ML-DFT-r2SCAN gives Cs2Cr2USe6 (C2/m) an electronic permittivity by r2SCAN of 6.68. ML-DFT-r2SCAN gives Li3Ta3SO12 (R3) an electronic permittivity by r2SCAN of 4.49. ML-DFT-r2SCAN predicts that H17C22N3Cl2O4 (P321) has an electronic permittivity by r2SCAN of 2.93. ML-DFT-HSE06 gives Nd2TiVO6 (P21/c) an electronic permittivity of 5.93. ML-DFT-HSE06 gives Ba2LaOsO6 (Pnma) an electronic permittivity of 4.68. ML-r²SCAN and HSE06 gives Ca7Ir4O19 (P-1) an electronic permittivity of 6.55. ML-r²SCAN and r²SCAN+rVV10 gives Ca3Mg3Te4 (Iba2) an electronic permittivity of 9.3. ML-DFT-r2SCAN predicts that calcium sulfate (P21/c) has an electronic permittivity by r2SCAN of 2.70.